Approximate values from a learned model for materials that may not exist (not first-principles results)

an ML model of the study of a defect (r²SCAN, against HSE06's band edges) run on Ti2TaO2N3 (Cmcm), Al on Ti's site (remark: further charges may be stable) finished: energy of formation of the defect with the Fermi energy at the gap centre, in the growth limit that favours it = 1.6 eV
ML-r²SCAN run on C15H8ClNO2 (#2) (remark: without LO-TO splitting) finished: maximum zone-center phonon frequency (no LO-TO splitting) = 3071 1/cm
ML-r²SCAN run on TaNb6Pt(111) slab (#200) finished: surface energy γ = 2.6 J m⁻²
ML-r²SCAN run on Mo2O3F3 (#221) finished: formation enthalpy = -2.4 eV per atom
ML-r²SCAN run on Bi3OsO7 (P21), (100) surface finished: surface energy γ = 0.5 J m⁻²
ML-r²SCAN+U run on NMnF5 (#15) (remark: without LO-TO splitting) finished: maximum zone-center phonon frequency (no LO-TO splitting) = 1503 1/cm
ML-r²SCAN run on Ni2Rh7 (#162) finished: plasma energy ħω_p = 5.7 eV
ML-r²SCAN run on Zn4Si12Ni9Pt3 (Fm-3m) finished: estimated band gap Eg = 0.0 eV
ML-r²SCAN run on a-SiO2/a-HfO2 interface with Pb–Ga oxide interlayer (cation ratio 75:25) (remark: a learned potential made the glass; this method failed a lab check; the HfO2 is largely crystalline) finished: gate threshold voltage shift = -0.77 V
ML-r²SCAN+rVV10 with HSE06 band edges run on tetragonal TiSb2 (101) deposited on rock-salt LiF (100), fit 2 (remark: this method failed a lab check) finished: n-type Schottky barrier = 5.5 eV
ML-r²SCAN with HSE06 band edges run on Zn2Si2SbAs3 (#5), Fe_Zn defect (remark: further charges may be stable) finished: acceptor ionization energy (0/1−) = 1.0 eV
an ML model of a dielectric-dependent hybrid with spin–orbit coupling run on LaAlxLu1−xO3 (x = 0.25)/BaxSr1−xHfO3 (x = 0.5) heterojunction on a (001) PbSn0.5Ti0.5O3 substrate (remark: this method failed a lab check) finished: valence-band offset (first layer minus the second layer) = 0.9 eV
ML-r²SCAN+rVV10 run on melt-quenched amorphous Zn0.76Sn0.17Hf0.07O1.24 (remark: a learned potential made the glass) finished: elastic modulus = 106 GPa
ML-RPBE run on TaOPt2 (Pmmn), (001) surface finished: DFT-RPBE CO adsorption energy = -0.7 eV
ML-r²SCAN run on MgAl3GeN5 (Pc), (010) surface finished: ionization potential (IP) = 5.3 eV
ML-r²SCAN run on HfVN3(22-1) slab (#15) finished: ionization potential (IP) = 5.7 eV
ML-r²SCAN+rVV10 run on Re (0001)–ZrN (001) interface (remark: this method failed a lab check) finished: separation work = 3.2 J m⁻²
ML-HSE06 run on Si9B3Os7Pt (R3c) finished: estimated band gap Eg = 0.0 eV
ML-r²SCAN+rVV10 run on Rb3Dy3P4S16 (#2) finished: electron band mass = 2.6 m_0
ML-r²SCAN run on Sr11Sn22Mo2As2O40(110) slab (#55) finished: surface energy γ = 0.5 J m⁻²
ML-r²SCAN+U run on lithium selenate (#227) finished: modulus of rigidity = 47 GPa
ML-r²SCAN run on CoNiMn (P21/m) finished: estimated band gap Eg = 0.0 eV
ML-r²SCAN+rVV10 run on TiSi2 (010) (Cmcm)/monoclinic PbTi3O7 (001) interface, fit 2 (remark: this method failed a lab check) finished: ideal work of separation (W_sep) = 1.8 J m⁻²
ML-r²SCAN+rVV10 run on Ba (110)–CaMoO4 (001) interface (remark: this method failed a lab check) finished: separation work = 1.2 J m⁻²